Surrogate-model predictions

1. cubic HfB12(111) deposited on face-centered cubic Pd(111): ML-estimated r2SCAN+rVV10 interface separation energy 4.9 J/m^2